crystal  symmetry  system  method  remark  result
Sr2CoTaO6  Fm-3m  Ti on Ta's site, in the growth that favours it most  ML-r2SCAN with HSE06 band edges  further charges may be stable  formation energy with the Fermi level at midgap 0.09 eV
Pd5AgS (110) surface  P4/mmm  -  an ML model of the study of adsorption in HSE06+D4 (starting from r2SCAN's structures)  -  ΔE_ads of H (HSE06-D4) -0.78 eV
amorphous Ge18Si4Se78  -  -  ML-r2SCAN with HSE06's shift  a learned potential made the glass; this method failed a lab check  estimated Tauc gap 1.73 eV
Na4SrF6  R-3c  -  ML-r2SCAN  -  effective mass of holes 11.7 m_e
MoAgPS  P3m1  -  ML-r2SCAN+rVV10  -  rigidity modulus 42.9 GPa
CaCuTeO5  C2/c  -  ML-r2SCAN  -  high-frequency relative permittivity 4.24
non-crystalline cobalt-aluminum-silicon (43 at.% Co, 11 at.% Al and 46 at.% Si)  -  -  ML-r2SCAN  a learned potential made the glass  per-atom formation energy -0.24 eV per atom
TiSeS  Immm  -  ML-r2SCAN+rVV10  -  bulk modulus 46.4 GPa
Y2MnBBi (110) surface  P2  -  ML-r2SCAN+rVV10  -  vacuum work function 3.47 eV
Mg2Si2Sb3P  C2  Al on Mg's site  an ML model of the study of a defect (r2SCAN, against HSE06's band edges)  further charges may be stable  defect formation energy E_f (EF at midgap, most favorable chemical potentials) 0.64 eV
glassy aluminum silicon oxynitride (Si/(Al+Si) = 0.49, N/(N+O) = 0.4)  -  -  an ML model of a learned potential  -  mass per unit volume 2.84 g/cm^3
Ag2GaScSe4  I-4  Sc vacancy defect (Vac_Sc)  ML-r2SCAN+rVV10 with HSE06 band edges  further charges may be stable  (+/0) defect level above the top of the valence band 0.43 eV
Lu5CSe4 (010) surface  C2/m  -  ML-r2SCAN  -  surface energy 0.73 J m⁻²
glassy silicon aluminum oxynitride (Al/(Si+Al) = 0.44, N/(N+O) = 0.32)  -  -  ML-r2SCAN  a learned potential made the glass  εs 7.27
Sr3SiGa10O20  C2/m  Ga/Si site exchange, charge: 0  ML-r2SCAN  -  antisite pair formation energy (nearby sites) 0.59 eV
BeZnSeS  R3m  (11-20) surface  ML-r2SCAN+rVV10  -  ionization energy 6.15 eV
C20H17BrBa2  P1  -  ML-r2SCAN+rVV10  -  conduction-band effective mass 3.3 m_e
amorphous Al0.5Er0.5O1.09N0.27 on Si  -  -  ML-r2SCAN with hybrid band edges  a learned potential made the glass; this method failed a lab check; 4f levels left out  electron injection barrier 1.46 eV
Nb3Se4S2 (11-20) surface  P3m1  -  ML-PBEsol  -  vacuum work function 5.22 eV
Cu5Si2Ni  I4/mmm  -  ML-r2SCAN  -  E_form -0.03 eV per atom
glassy Bi0.2Li0.15Se0.65  -  -  ML-r2SCAN  a learned potential made the glass  εs 20.7
Ba2Be2TiO6  Cm  -  ML-r2SCAN  -  rigidity modulus 43.9 GPa
Bi12PdO20  I23  neutral Pd vacancy defect (Vac_Pd), palladium-rich environment  ML-r2SCAN  -  E_form 3.83 eV
ordered ZrGe0.75Si0.25  Pm  -  ML-r2SCAN, quasi-harmonic to first order  -  mean linear thermal expansion coefficient at 300 K from r2SCAN 8.6 ppm/K
amorphous Al46Sb37La17 oxide  -  -  ML-HSE06  a learned potential made the glass  estimated gap with tail states 4.40 eV
trigonal BaMg2Sb2(0001) on rhombohedral GeTe(11-20)  -  -  ML-r2SCAN+rVV10  this method failed a lab check  work of separation 0.60 J m⁻²
TlMnMoF6 (010) surface  P-1  -  ML-r2SCAN+U+rVV10  -  surface energy 0.35 J m⁻²
Cd2Hf3S8 (210) surface  P4332  -  ML-r2SCAN+rVV10  -  surface energy 0.77 J m⁻²
amorphous Mo64In25Si11 oxide  -  -  ML-r2SCAN  a learned potential made the glass  εs 11.2
glassy Si0.5Zr0.42Li0.08O1.88  -  -  ML-r2SCAN+rVV10  a learned potential made the glass  density (d) 3.58 g/cm^3
K3CoO4  Fmm2  -  ML-r2SCAN+U  -  ε(0) 8.0
In2AsTe3  Immm  -  ML-r2SCAN+rVV10  -  estimated electronic band gap 0.00 eV